# A fitted model's guesses for possibly hypothetical materials (not first-principles results)

calcium in hexagonal close-packed cobalt at 600 K by ML-r2SCAN → free energy of segregation to grain boundaries -1.37 eV
CsP15 (P-1) by ML-r2SCAN+rVV10 → mean electron effective mass 1.26 m_e
V2Nd5O12 (C2/m) by ML-r2SCAN (remark: without LO-TO splitting) → highest zone-center phonon frequency 740 cm-1
amorphous 51.2Nb2O5–42.5TiO2–6.3Ta2O5 (mol%) by ML-r2SCAN with HSE06's shift (remark: a learned potential made the glass; this method failed a lab check) → predicted Tauc gap 4.13 eV
CaNaH3 (Pm-3m) by ML-r2SCAN (remark: without LO-TO splitting) → highest zone-center phonon frequency 1146 cm-1
amorphous 45.9SiO2–18.2Sc2O3–16.9Al2O3–18.9TiO2 (mol%) by ML-HSE06 (remark: a learned potential made the glass) → predicted gap with tail states 4.67 eV
(1 1 3)-oriented Zn2Ir4FeHf surface (P4/mmm) by ML-PBEsol → surface energy 2.59 J/m2
In0.625Ga0.375As0.625Sb0.375/InAs on GaSb(001) by ML-HSE06 + spin-orbit coupling (remark: this method failed a lab check) → electron barrier from the first layer into the second -0.22 eV
junction between InxAl1−xN (x = 0.3125) and ZnO, (0001) orientation, at the in-plane lattice constant of AlN by ML-HSE06 + spin-orbit coupling (remark: this method failed a lab check) → hole barrier from the first layer into the second -0.09 eV
Ag7Na3Ba17As2P15 (Fmm2) by ML-HSE06 → predicted band gap 0.00 eV
(1 0 2)-oriented Be2CoRe surface (Pnma) by ML-r2SCAN → work function 4.66 eV
Si(110)/MoNi4 interface by ML-r2SCAN → interface energy -0.77 J/m²
amorphous Si15Ga11Te61Se13 by an ML model of a learned potential → density 4.73 g/cm³
C12H12F3NO3Bi (P1) by ML-r2SCAN+rVV10 → mean electron effective mass 6.7 m_e
V2O5 (Pmmn), N on O's site by ML-DD-RSH-CAM (remark: further charges may be stable) → transition level above valence band (+1/0) 1.94 eV
a-Ba0.37Zr0.32Hf0.31O1.206N0.283 by ML-r2SCAN+rVV10 (remark: a learned potential made the glass) → Young's modulus 81 GPa
amorphous Sb12P9In79 by ML-r2SCAN+rVV10 (remark: a learned potential made the glass) → Young's modulus 40.6 GPa
ZrHf2N2 (P-3c1) by ML-r2SCAN → bulk modulus 216 GPa
(0 1 -1)-oriented C18H24N2O4 surface (P-1), from the bulk band edges by ML-HSE06 → ionization energy 5.82 eV
Hf6VO (R32), (01-12) surface by ML-r2SCAN → surface energy 2.02 J/m2
(0001)-oriented NaRbCsAs surface (P-3m1) by ML-r2SCAN+rVV10 → surface energy 0.19 J/m2
Fm-3m PbS(100) on Fd-3m ZnRh2O4(110) by ML-r2SCAN+rVV10 with HSE06 band edges → valence offset (film less substrate) 1.02 eV
Bi3Sn2Ag (P21/m) by ML-r2SCAN+rVV10 → predicted band gap 0.00 eV
V (Pm-3n), Sn in dilute solid solution by ML-r2SCAN → heat of solution from its element -0.45 eV
Ca3Nb2O8 (C2/m), (20-1) surface by ML-r2SCAN+U → ionization energy 5.42 eV
crystalline MoN gate on a-HfO2, with 4.5 O/nm² at the interface by ML-r2SCAN (remark: a learned potential made the glass) → unrelaxed work of separation 3.73 J/m²
Mo2Cr5Ti2S4O9 (R-3m) by ML-r2SCAN+U+rVV10 → mean linear thermal expansion at 300 K 6.0 ppm/K
FeAlLa2O6 (P6322) by ML-r2SCAN → electronic permittivity 5.04
In3Mg5 (C2/m) by ML-r2SCAN → plasma frequency 6.82 eV
InP/AlAs0.3125Sb0.6875 on In0.05Ga0.95As(001) by ML-HSE06 + spin-orbit coupling (remark: this method failed a lab check) → hole barrier from the first layer into the second -0.76 eV
Ni5InLa6Sb6 (Pnma) by ML-r2SCAN+rVV10 → shear modulus 41.7 GPa
MnZnF6 (P-421m), Zn on the F site (ZnF) by ML-HSE06 (remark: further charges may be stable) → transition level above valence band (+1/0) 3.12 eV